- amorphous Ti-Nb-Ta-O (cation ratio Ti:Nb:Ta = 69:25:6): ML-r2SCAN+rVV10 (remark: a learned potential made the glass) formation energy -3.16 eV atom⁻¹
- amorphous Al-Sr-Hf-O (cation ratio Al:Sr:Hf = 55:29:16): ML-r2SCAN+rVV10 (remark: a learned potential made the glass) formation energy -3.36 eV atom⁻¹
- amorphous Si73Al19La8 oxide: ML-r2SCAN+rVV10 (remark: a learned potential made the glass) formation energy -3.07 eV atom⁻¹
- amorphous (Sn₀.₇₉Hf₀.₂₁)O₂: ML-r2SCAN+rVV10 (remark: a learned potential made the glass) formation energy -2.14 eV atom⁻¹
- amorphous Si-La-Mg-O (cation ratio Si:La:Mg = 55:24:21): ML-r2SCAN+rVV10 (remark: a learned potential made the glass) formation energy -3.21 eV atom⁻¹
- amorphous Sb37Si19S44: ML-r2SCAN+rVV10 (remark: a learned potential made the glass) formation energy -0.36 eV atom⁻¹
- amorphous gallium-boron-phosphorus (56 at.% Ga, 10 at.% B and 34 at.% P): ML-r2SCAN (remark: a learned potential made the glass) formation energy -0.14 eV atom⁻¹
- amorphous oxygen-hydrogen (42 at.% O and 58 at.% H, 1.805 g/cm3): ML-r2SCAN+rVV10 (remark: a learned potential made the glass) formation energy -1.20 eV atom⁻¹